Neural-network predictions (not calculations)

ML-r2SCAN meta-GGA gives Au2Pd4IrB4 in Fmmm, orthorhombic a stiffness matrix element C44 of 42 GPa. ML-r2SCAN+rVV10 and r2SCAN gives Ga2SeS2 in Amm2 a stiffness matrix element C44 of 17 GPa. ML-r2SCAN+rVV10 gives Tl6Zn2As3S9 in P-4m2, tetragonal a stiffness matrix element C44 of 11 GPa. ML-r2SCAN meta-GGA gives Sr2Co2CP2 in C2/m, monoclinic a stiffness matrix element C44 of 49 GPa. ML-r2SCAN meta-GGA predicts that La2ZnSn2 in C2/m, monoclinic has a stiffness matrix element C44 of 44 GPa. ML-r2SCAN meta-GGA predicts that Ga4Ge7AsPt4 in Pmmn, orthorhombic has a stiffness matrix element C44 of 46 GPa. ML-r2SCAN+U predicts that Co5AsO8 in R-3m has a stiffness matrix element C44 of 61 GPa. ML-r2SCAN meta-GGA gives HfPt7 in P-6m2 a stiffness matrix element C44 of 59 GPa.